Predictions of a model fitted to DFT for known or invented materials.

Crystal	Space group	Case	Functional	Remark	Result
Ba3Hf2O7	Cmmm	-	ML-DFT-HSE06	-	electronic polarizability volume 22.5 Å³ per formula unit
Sc4Co2PdGa	R-3m	-	ML-DFT-r2SCAN	-	average speed of sound 3.51 km/s
Sr3LaIr8	R3m	-	ML-DFT-r2SCAN	-	absorption cross section per particle volume (C_abs/V) for a small sphere immersed in water, 700 to 1350 nm 2.65 μm²/μm³
YMgZn4Al2	P4/mmm	-	ML-DFT-r2SCAN	-	negative of the ratio of the real to the imaginary part of the permittivity at 633 nm 0.28
Zr2NiSb2	P6_3/mmc	-	ML-DFT-r2SCAN	-	N(EF) 0.203 per eV per atom
Ce4AlSe3	Cmmm	-	ML-r²SCAN+rVV10	-	energy width ΔE of the hyperbolic window 0.000 eV
CeTh3CuS8	P4/nmm	-	ML-r²SCAN+rVV10 shifted to the HSE06 gap	-	estimated optical absorption onset relative to Eg 0.189 eV
La5AuGa2	I4/mcm	-	ML-DFT-r2SCAN	-	imaginary part of the interband dielectric function at 1.25 eV 36.4
BeSr3Ge2	Pmc2_1	-	ML-DFT-r2SCAN	-	highest transverse thin-film piezoelectric coefficient e31,f 0.333 C m⁻²
AgNbSiS4	P-1	-	ML-r²SCAN+rVV10	-	imaginary part of the interband dielectric function at 1 eV 3.68
V3FeRu	C2/m	-	ML-DFT-r2SCAN	-	imaginary part of the interband dielectric function at 2 eV 32.1
Si12H14N4O3	Pcca	-	ML-r²SCAN+rVV10	-	splitting of the top two valence bands 0.001 eV
YPtAu2	Pmmn	-	ML-DFT-r2SCAN	-	product of resistivity and electron mean free path along the most favourable axis 13.2 ×10⁻¹⁶ Ω m²
Pa2Ni3BiSb3O18	P-1	evaluated at temperature T = 300 K	ML-r²SCAN+U	-	c-axis lattice thermal conductivity 6.9 W/m-K
ScGa3N4	Cm	-	ML-DFT-r2SCAN	-	estimated lowest direct bandgap 2.62 eV
SrCoCdN	P4/nmm	-	ML-DFT-r2SCAN	-	Debye temperature θD 285 K
Cd4Se3S	Cm	-	ML-r²SCAN+rVV10 and r²SCAN	-	abs(dh) 0.26 pC/N
Zr4TcGa	I422	-	ML-DFT-r2SCAN	-	optical reflectivity R at 650 nm 58.0 %
Sr3La5Mg10Pt10Rh8	Pmmm	-	ML-DFT-r2SCAN	-	lowest Drude plasma frequency 2.13 eV
ScB2O4F	P3_2	point defect F_i, in the growth environment that most promotes this defect	ML-r²SCAN with HSE06 band edges	further charges may be stable	formation energy at the VBM for charge state +1 1.81 eV
NbCo3Ag12Pd48	P4/mmm	-	ML-DFT-r2SCAN	-	spin polarisation of the current 21 %
CaRuSn4	I4/mcm	-	ML-DFT-r2SCAN	-	optical reflectivity R at 450 nm 49.8 %
Mg3Cu2SnSe4S2	P21	-	ML-DFT-r2SCAN	-	crystal density 4.10 g/cm³
RbZn2(HPO4)(PO4)	P-1	point defect Al_Zn, in the growth environment that most promotes this defect	ML-r²SCAN with HSE06 band edges	further charges may be stable	formation energy at the VBM for charge state -1 7.76 eV
Mn4Co2Sn3Au12	P4/mmm	-	ML-DFT-r2SCAN	-	lowest Drude plasma frequency 4.10 eV
NaGaCl4 (sodium tetrachlorogallate)	P2_12_12_1	-	ML-r²SCAN+U+rVV10	-	Debye temperature θD 195 K
La2LuAl2	P4/mbm	-	ML-DFT-r2SCAN	-	elastic constant C13 39 GPa
PrNi2Bi2	P4/nmm	-	ML-DFT-r2SCAN	-	T_lum (film thickness 10 nm) 26.8 %
PdMnO3	R-3	evaluated at temperature T = 300 K	ML-r²SCAN+U	-	anharmonic linewidth/frequency (heat-capacity-weighted, %) 0.94
Li2ZnGeO4 (lithium zinc germanate)	Pc	-	ML-r²SCAN+U shifted to the HSE06 gap	-	Abbe coefficient 46.8
Sn2MnZn	I4/mmm	-	ML-DFT-r2SCAN	-	bulk modulus 58 GPa
Hf9Sc3Ti2Ge18	P-3m1	-	ML-DFT-r2SCAN	-	optical reflectivity R at 650 nm 53.3 %